Estimates from a network trained on simulations (not simulated directly).

Sr<sub>2</sub>Ca<sub>4</sub>V<sub>3</sub>AsO<sub>16</sub> (space group P2/c), (1 1 -1) surface plane
functional: ML-r²SCAN+U
E<sub>SS</sub> − E<sub>V</sub> (filled surface states): 0.48 eV

Ga<sub>2</sub>SeS<sub>2</sub> (space group Cc)
functional: ML-r²SCAN+rVV10 shifted to the HSE06 gap
absorption threshold for vertical transitions at α = 10 μm⁻¹: 3.7 eV